Q: What does ML-HSE06+SOC give for an In$_{0.8125}$Al$_{0.1875}$As$_{0.4375}$Sb$_{0.5625}$/In$_{0.25}$Al$_{0.4375}$Ga$_{0.3125}$Sb heterostructure, coherently strained to (001)-oriented In$_{0.625}$Al$_{0.375}$Sb (remark: this method failed a lab check)?
A: The conduction band offset (In$_{0.25}$Al$_{0.4375}$Ga$_{0.3125}$Sb relative to In$_{0.8125}$Al$_{0.1875}$As$_{0.4375}$Sb$_{0.5625}$) is 0.60 eV.

Q: What does ML-r2SCAN with HSE06 band edges give for InGaP$_{2}$(110) covered by HfRu (remark: this method failed a lab check)?
A: The Schottky barrier height for electrons is 0.73 eV.